Estimated by a model fitted to DFT

Task: estimate the ML-predicted HSE06 result for an empty Si lattice site as a nearest neighbour of one Fe atom in place of a host Si atom in α-quartz SiO2 (P3221).
Answer: neutral-state association energy 1.69 eV

Task: estimate the surrogate HSE06 result for interstitial Li next to interstitial vanadium (V, which isn't a vacancy) in zinc-blende GaP (F-43m) (remark: shallow levels aren't counted).
Answer: (+3/+2) charge transition level above the VBM 0.25 eV

Q: What does ML-HSE06 give for the nearest-neighbour pair of substitutional N on the S site and the Na-on-Mo substitution in bulk 2H-MoS2?
A: The neutral complex dissociation energy is 1.05 eV.

Q: What does ML-HSE06 give for an extra, interstitial O atom beside an Ag_Al substitution in alpha-Al2O3 (R-3c) (remark: shallow levels aren't counted)?
A: The ε(+2/+1) referenced to the valence band edge is 0.22 eV.

Q: What does ML-predicted r2SCAN give for Re_Ti + V_Ti complex, q = -3 in TiO2 (rutile)?
A: The migration barrier is 2.57 eV.

Task: estimate the ML-HSE06 result for a complex of an As_O substitution and substitutional Mo on the Ge sublattice in rutile GeO2.
Answer: reaction energy gain for As_O(+3) + Mo_Ge(+2) → As_O–Mo_Ge(+5) -1.29 eV

Task: estimate the ML-predicted HSE06 result for an interstitial vanadium atom paired with a Hf monovacancy in baddeleyite-type hafnium dioxide.
Answer: binding energy (positive if they attract) (Fermi level at mid-gap) 5.09 eV

Q: What does estimated HSE06 give for the Li_Zr-P_O complex in monoclinic ZrO2 (remark: shallow levels aren't counted)?
A: The thermodynamic charge transition level (+6/+4) from the valence band is 0.99 eV.